README: all listed values are machine-learned estimates of what the stated method would give and should not be cited as calculations or measurements. Some random noise has been added.

Method: ML-r2SCAN; property: interface segregation energy (referenced to the dopant inside the semiconductor, negative if the best interface site attracts it); structure: interstitial H at the junction of NbIr and Si(110) (remark: an idealized interface); value: -1.0 eV.
For a pair of adjacent defects in SiGe, ordered as zinc blende (the real alloy is random) comprising vanadium occupying one Ge site and the B-on-Ge substitution, the defect-pair binding energy (all species neutral, positive for attraction) at the ML-HSE06 level of theory is 1.39 eV.
[ML-r2SCAN] The work of separation for the interface between Mg(0001) and bixbyite-type Sc2O3(110) containing B at an areal density of 8.1 nm^-2 (remark: not checked against measurements) is about 1.15 J/m2.
The ML-HSE06 prediction for the neutral-state binding energy of a pair of adjacent defects in zircon, ZrSiO4 comprising the F_O substitutional defect and the W interstitial is about -0.8 eV.
Modelling the Al(111)/tugarinovite-type MoO2(010) interface with H at a coverage of 1/2 ML (remark: not checked against measurements) with ML-r2SCAN, one finds that the relaxed separation work (lower of the values for leaving the impurity on the film or on the substrate) is 1.3 J/m².
The complex binding energy (sum of the two neutral formation energies minus that of the neutral pair) obtained with ML-HSE06 for a defect pair in Si with an interstitial Na atom next to an interstitial Hf atom is about 0.94 eV.
In the ML-r2SCAN description of the Te_Si substitutional defect in the interfacial region of ErGa2 (relaxed from COD 1525485)/SiGe(001) (remark: an idealized interface), the segregation energy (negative when the best interface site is more stable than a site inside the semiconductor) is about -2.47 eV.
In the ML-r2SCAN description of S at a site normally held by Ge at the interface of Ge(001) with an overlayer of Hf2Cu (remark: an idealized interface), the best-site segregation energy is -2.9 eV.
The neutral binding energy (referenced to the two isolated neutral defects, positive if pairing is favoured) that ML-HSE06 assigns to fluorite CeO2 with Ru at a site normally held by Ce sitting right next to the B_i defect is 2.7 eV.
With exchange and correlation described by ML-r2SCAN, the interface segregation energy (referenced to the dopant inside the semiconductor, negative if the best interface site attracts it) for an extra N atom between lattice sites placed at the Ni3Ge-on-Si(111) interface (remark: an idealized interface) is -2.40 eV.
[ML-r2SCAN+rVV10] The interfacial work of separation for the NiAl(110)/Ta2C(01-11) (anti-CdI2 structure) interface with Mn at 9.3 atoms per nm² (remark: this method has passed no lab check, and failed one on pairs that react) is about 3.84 J/m2.
